Learned estimates of DFT results for possibly hypothetical materials:

| compound | functional | remark | result |
|---|---|---|---|
| rhombohedral AlF3 (01-12) deposited on cubic SrTiO3 (100), lattice match 2 | ML-r²SCAN+rVV10 with HSE06 band edges | - | band offset VBM(AlF3) − VBM(SrTiO3) -4.7 eV |
| tetragonal Cu2CdGeSe4 (001) deposited on tetragonal AgInS2 (101) | ML-r²SCAN+rVV10 with HSE06 band edges | - | band offset VBM(Cu2CdGeSe4) − VBM(AgInS2) 0.7 eV |
| cubic SrN2O6 (100) deposited on cubic SrSe (100) | ML-r²SCAN+rVV10 with HSE06 band edges | - | band offset VBM(SrN2O6) − VBM(SrSe) -4.5 eV |
| X1-La2SiO5 (10-1) deposited on trigonal SiO2 (10-11), lattice match 2 | ML-r²SCAN+rVV10 with HSE06 band edges | - | band offset VBM(La2SiO5) − VBM(SiO2) 1.8 eV |
| orthorhombic RbO (011) deposited on cubic Si (110), lattice match 2 | ML-r²SCAN+rVV10 with HSE06 band edges | - | band offset VBM(RbO) − VBM(Si) -0.4 eV |
| CsCl-type TlCl (100) deposited on cubic GaAs (100), lattice match 2 | ML-r²SCAN+rVV10 with HSE06 band edges | - | band offset VBM(TlCl) − VBM(GaAs) -1.5 eV |
| trigonal La2O2S (01-11) deposited on tetragonal AgAlSe2 (110) | ML-r²SCAN+rVV10 with HSE06 band edges | - | band offset VBM(La2O2S) − VBM(AgAlSe2) -0.8 eV |
| cuprite Cu2O (110) deposited on orthorhombic MoO3 (100) | ML-r²SCAN+rVV10 with HSE06 band edges | - | band offset VBM(Cu2O) − VBM(MoO3) 2.2 eV |
| half-Heusler LiAlGe (110) deposited on rhombohedral RbHoSe2 (10-14) | ML-r²SCAN+rVV10 with HSE06 band edges | 4f levels left out | band offset VBM(LiAlGe) − VBM(RbHoSe2) 1.9 eV |
| orthorhombic SrCaSn (101) deposited on orthorhombic AlGaN2 (100) [wurtzite (11-20)] | ML-r²SCAN+rVV10 with HSE06 band edges | - | band offset VBM(SrCaSn) − VBM(AlGaN2) 2.2 eV |
| hexagonal Si3N4 (10-10) deposited on wurtz-kesterite Ag2ZnSiS4 (010) | ML-r²SCAN+rVV10 with HSE06 band edges | - | band offset VBM(Si3N4) − VBM(Ag2ZnSiS4) -0.8 eV |
| Fm-3m K2Te(111) on R-3m NaInS2(10-14) | ML-r²SCAN+rVV10 with HSE06 band edges | - | band offset VBM(K2Te) − VBM(NaInS2) 1.1 eV |